| crystal | symmetry | method | result |
|---|---|---|---|
| V5W5Ru2 | C2/m | ML-r²SCAN | total DOS at the Fermi energy calculated with SOC 0.487 per eV per atom |
| Ta4Ga3Ir14 | Cmme | ML-r²SCAN | DOS at the Fermi level 0.386 per eV per atom |
| Mg2Ag6Si | P42/mnm, #136 | ML-r²SCAN | resistivity × MFP, worst axis 17.4 ×10⁻¹⁶ Ω m² |
| K2Mg2O3 | I4/m, #87 | ML-r²SCAN | predicted direct band gap with SOC 3.65 eV |
| Ta5Nb15Sb4Te12 | P63/mcm, #193 | ML-r²SCAN | speed of longitudinal sound waves 3.99 km s⁻¹ |
| NaBi4SbTe7O | Cc, #9 | ML-r2SCAN+rVV10 shifted to the HSE06 gap | direct absorption coefficient at 589 nm 54.3 per μm |
| Li2Ca3Cu3Se7O22 | C2221, #20 | ML-r²SCAN | universal elastic anisotropy (A_U) 0.54 |
| Fe6MgF12 | R-3, #148 | ML-r²SCAN | energy of the lowest non-ferromagnetic order relative to the ferromagnetic state -8 meV per magnetic atom |
| Cs4CrAsPbO7 | P-1, #2 | ML-r2SCAN+rVV10 | energy of the lowest non-ferromagnetic order relative to the ferromagnetic state -2 meV per magnetic atom |
| MnCrF7 | P-1, #2 | ML-HSE06 | electronic part of the polarisability (α_el) 9.6 Å³ per formula unit |
| CdMgS2 | I-42d, #122 | ML-r²SCAN | absolute value of the hydrostatic piezoelectric charge coefficient 0.00 pC/N |
| K3Rb3Ni2H10 | P2 | ML-r2SCAN shifted to the HSE06 gap | index of refraction at 589 nm 1.81 |
| MoAlO4 (331) surface | Cmmm, #65 | ML-r²SCAN | scalar surface stress ½ Tr f (positive if tensile) 1.61 N/m |
| HfZnAs | Pnma, #62 | ML-r²SCAN | small-sphere absorption in water over the 400–700 nm range 12.4 μm²/μm³ |
| Al2V3Cr | R-3m, #166 | ML-r²SCAN | Im(ε) at 633 nm 28.2 |
| Ba2Sr3USeO11 | P21, #4 | ML-r²SCAN | density 6.10 g/cm^3 |